# Properties predicted by machine learning for real and hypothetical materials (not simulated directly)

With ML-DFT (r2SCAN), we obtain for Li2Mo4O11 (No. 167) a θD (from mean phonon frequency) of 728 K.